LiScBe2As2Se7 (space group I-42m) / ML-r2SCAN / mean lattice thermal conductivity with one isotope of each element at 300 K by the Boltzmann equation in r2SCAN: 1.51 W/(m K)
K2B3C3 (space group P321), (01-12) surface / ML-PBEsol / work function: 2.40 eV
β-Al1.25In0.25Ga0.5O3/β-Ga1.75In0.25O3 heterojunction, pseudomorphic on β-AlGaO3(−201) / an ML model of a dielectric-dependent hybrid with spin–orbit coupling (remark: this method failed a lab check) / electron barrier from the first layer into the second: -0.83 eV
Y2Ru3Ga9 (space group Cmcm) / ML-r2SCAN / shear modulus: 73 GPa
Mn2CoIn (space group F-43m) / ML-PBEsol / shear modulus: 66 GPa
Hf (space group Pmmm), (112) surface / ML-r2SCAN / work function: 3.65 eV
Ca2FeNbO6 (space group P1) / ML-r2SCAN / mean linear thermal expansion at 300 K: 9.3 ppm/K
Sc8Co2Al (space group C2/m) / ML-r2SCAN / shear modulus: 32.8 GPa
CaSc2Fe2CuO8 (space group P4mm) / ML-HSE06 / estimated band gap: 2.30 eV
Cu4Zn3Ge2 (space group R-3m), (10-14) face / ML-r2SCAN / surface energy: 0.84 J/m²
V(110)/KBr(001) (rock salt type) / ML-r²SCAN+rVV10 with HSE06 band edges / electron barrier: 1.10 eV
SiO2 with a crystalline MoN overlayer / ML-r2SCAN (remark: a learned potential made the glass) / unrelaxed work of separation: 1.12 J/m²